Task: estimate the ML-r2SCAN result for monoclinic Rb₃Na₃Pu₃MnCu₃O₁₆ (Cc).
Answer: energy difference from the first conduction band to the next with the same spin 0.0 eV

Task: estimate the ML-r²SCAN+U result for monoclinic Na₃Pb₂MoO₆ (C2/m).
Answer: energy difference from the first conduction band to the next with the same spin 0.2 eV

Q: What does ML-r²SCAN+U give for tetragonal Ba₃SrNiO₅ (P4/nmm)?
A: The energy difference from the first conduction band to the next with the same spin is 0.0 eV.

Task: estimate the ML-r²SCAN+rVV10 result for Pb2Cu3O2(NO3)2(SeO3)2 (Cmc21).
Answer: energy difference from the first conduction band to the next with the same spin 0.0 eV

Task: estimate the ML-r²SCAN+rVV10 result for Cs2ScNpS4 (P2/m).
Answer: energy difference from the first conduction band to the next with the same spin 0.1 eV

Task: estimate the ML-r²SCAN+rVV10 result for tetragonal Cs₄HfCu₂Cl₁₀ (I-42m).
Answer: energy difference from the first conduction band to the next with the same spin 0.0 eV

Q: What does ML-r2SCAN give for Mg3CoV16O36 (I4)?
A: The energy difference from the first conduction band to the next with the same spin is 0.0 eV.

Q: What does ML-r2SCAN give for tetragonal Zn₂Mn₂OSe₂F₂ (I4/mmm)?
A: The energy difference from the first conduction band to the next with the same spin is 0.7 eV.